Learned estimates of DFT results for real and hypothetical materials

1. a-BAlON (22.7 at.% B, 19.3 at.% Al, 48.2 at.% O and 9.9 at.% N): ML-r2SCAN+rVV10 (remark: a learned potential made the glass) bond length averaged over all bonds 1.633 angstrom
2. Rh₃AlC (011̄2) [R3̄m]: ML-r2SCAN half the trace of the surface stress tensor (tensile positive) 2.26 N/m
3. Sr₂GaVO₆ [C2/m], 300 K: ML-r2SCAN heat-capacity-weighted anharmonic linewidth (% of frequency) 4.71
4. CaMgB₄H₁₆ [Cmc2₁]: ML-r2SCAN estimated minimum direct band gap with spin-orbit coupling 5.93 eV
5. Fm-3m PtIn2(111) on R-3c InF3(0001): ML-r2SCAN+rVV10 with HSE06 band edges (remark: this method failed a lab check) Schottky barrier height for holes 5.37 eV
6. CeO₂ (ceria) [P2₁/c]: ML-r2SCAN position of the strongest infrared absorption band 275 cm^-1
7. AgIn₃As₂Te₂ [P4̄m2]: ML-r2SCAN+rVV10 cohesive energy 3.09 eV per atom
8. Ca2MnO2(BO3) [Pbam]: ML-r2SCAN+U shifted to the HSE06 gap direct absorption onset at α = 1 μm⁻¹ 3.37 eV